A fitted model's guesses for possibly hypothetical materials (not first-principles results)

FrSr2Mg2S2F5 in I4/mmm, tetragonal
functional: ML-HSE06 hybrid DFT
estimated bandgap energy: 4.3 eV

K3CoRh2Se6 in P21/m, monoclinic
functional: ML-HSE06 hybrid DFT
estimated bandgap energy: 1.5 eV

C15H14Nb4O6 in P-1, triclinic
functional: ML-HSE06 hybrid DFT
estimated bandgap energy: 2.7 eV

TlBr3 in R-3, rhombohedral
functional: ML-HSE06 hybrid DFT
estimated bandgap energy: 2.1 eV

Ca2RhNbO6 in P21/c, monoclinic
functional: ML-DD-RSH-CAM with spin-orbit coupling
estimated bandgap energy: 3.5 eV

Ba12La2FeIrO15 in P3m1, trigonal
functional: ML-HSE06 hybrid DFT
estimated bandgap energy: 2.6 eV

RbLi6InAs3 in C2/m, monoclinic
functional: ML-HSE06 hybrid DFT
estimated bandgap energy: 0.8 eV

Ta2N in P-3m1, trigonal
functional: ML-HSE06 hybrid DFT
estimated bandgap energy: 0.0 eV

Ba9Sb4As2S24 in P-3m1, trigonal
functional: ML-HSE06 hybrid DFT
estimated bandgap energy: 1.3 eV

B12H9Br2CuN3S in Cc, monoclinic
functional: ML-HSE06 hybrid DFT
estimated bandgap energy: 2.7 eV

Rb3V5O14 in P31m, trigonal
functional: an ML model of an optimally tuned hybrid with spin-orbit coupling
estimated bandgap energy: 4.2 eV

Ba5K2I2 in Cmce, orthorhombic
functional: ML-HSE06 with spin-orbit coupling
estimated bandgap energy: 0.0 eV

C2H7AgN6O in P21/c
functional: ML-HSE06 hybrid DFT
estimated bandgap energy: 4.5 eV

Li6Bi7Te14 in P42/mnm, tetragonal
functional: ML-HSE06 hybrid DFT
estimated bandgap energy: 0.0 eV

FeAl8Ga7Sb16 in I-42m, tetragonal
functional: ML-HSE06 hybrid DFT
estimated bandgap energy: 0.9 eV

Cd2V2S7 in P21/c, monoclinic
functional: ML-HSE06 hybrid DFT
estimated bandgap energy: 1.8 eV